Estimates, from a fitted model

Columns: ML-estimated bandgap [electronvolts]; ML-estimated energy of formation [eV/atom]; ML-estimated modulus of elasticity [GPa]; ML-estimated hardness [GPa]; ML-estimated optical dielectric constant
EuAlCuS3: 2.28, -1.5, 71, 2.64, 5.4
CdCu2Fe2O6: 1.49, -1.3, 136, 6.4, 6.2
TiCo0.31Ni0.69O3: 2.27, -2.5, 210, 7.5, 5.1
CuO12P2W3: 1.54, -2.1, 132, 9.5, 4.58
Sr2.1Ba0.9Bi1.06N0.97O0.05: 0.84, -1.1, 66, 2.53, 9.3
Sn0.99Ge0.01O2: 3.79, -2.0, 264, 12.3, 3.96
CuSe0.95S0.05O3: 2.67, -0.9, 79, 4.17, 4.32
FeIn3O6: 2.45, -1.9, 185, 9.1, 4.46
B3Mg2P3Se14: 2.37, -0.42, 29.1, 2.34, 5.7
BrO4PrW: 3.36, -2.7, 79, 3.85, 4.14
Cs2GeP2: 1.74, -0.52, 22.6, 2.05, 5.6
Sb2Se0.76S2.24: 1.47, -0.28, 38.0, 0.81, 13.1
Ga0.82Y0.18Sb: 0.45, -0.36, 74, 4.02, 16.6
Fe2O12Se3: 2.36, -1.0, 74, 4.86, 3.70
Sr2Ni0.73Zn0.27TeO6: 3.85, -2.3, 134, 7.2, 3.74
FeK2Se8Si3: 2.06, -0.8, 27.9, 1.81, 4.99